# Learned estimates of DFT results for known or invented materials (not first-principles results)

## HfRh on Si(001)
ML-r2SCAN with HSE06 band edges results
remark: this method failed a lab check
electron barrier: 0.44 eV

## La15InO24 (space group C2)
ML-r2SCAN and HSE06 results
static permittivity: 17.1

## Hf3H20C3N4O4 (space group P-1), N-on-C antisite defect (N_C)
ML-hybrid DFT (HSE06) results
remark: further charges may be stable
transition level above valence band (0/-1): 2.34 eV

## non-crystalline hafnium zirconium yttrium oxide (Hf0.6Zr0.24Y0.16O1.92)
ML-r2SCAN with HSE06's shift results
remark: a learned potential made the glass; this method failed a lab check
estimated Tauc gap: 5.32 eV

## Ge0.0625Si0.9375–Ge0.5Si0.5 heterointerface, (110) orientation, at the in-plane lattice constant of Si
ML-HSE06 + spin-orbit coupling results
remark: this method failed a lab check
electron barrier from the first layer into the second: 0.10 eV

## KCl(100) [Fm-3m] on a CdTe(111)B [F-43m] substrate
ML-r2SCAN+rVV10 results
remark: this method failed a lab check
work of separation: 0.34 J/m²

## FeSi3 on amorphous Al2O3 with 7 O/nm² between them
ML-DFT (r2SCAN) results
remark: a learned potential made the glass; this method failed a lab check
effective work function: 4.41 eV

## Mg2AgBi (space group P4/mmm)
ML-DFT (r2SCAN) results
plasma frequency: 7.39 eV

## Cr(110) on LaOBr(001) (matlockite structure)
ML-r2SCAN+rVV10 with HSE06 band edges results
electron barrier: 1.22 eV

## AlAs0.875Sb0.125/AlAs0.9375Sb0.0625 on GaAs(110)
ML-HSE06 + spin-orbit coupling results
remark: this method failed a lab check
hole barrier from the first layer into the second: 0.13 eV

## In0.125Ga0.875As/AlAs0.0625P0.9375 on GaSb(001)
ML-HSE06 + spin-orbit coupling results
remark: this method failed a lab check
electron barrier from the first layer into the second: 0.32 eV

## non-crystalline La25.5Mg17.5B4.2O34.3N18.5
ML-r2SCAN with HSE06's shift results
remark: a learned potential made the glass; this method failed a lab check
estimated Tauc gap: 3.06 eV

## KZnF3(110) [Pm-3m]/Sr3V2O8(0001) [R-3m] interface
ML-r2SCAN+rVV10 with HSE06 band edges results
valence offset (film less substrate): -2.66 eV

## Sb12H8Br2O2S (space group C2/c)
ML-r2SCAN+rVV10 results
mean electron mass: 0.67 electron masses

## I-42d CuGaSe2(110) on Fdd2 Ag2O3(010)
ML-r2SCAN+rVV10 results
remark: this method failed a lab check
work of separation: 2.77 J/m²

## Sr3TiGeO7 (space group I4mm)
ML-hybrid DFT (HSE06) results
estimated band gap: 3.30 eV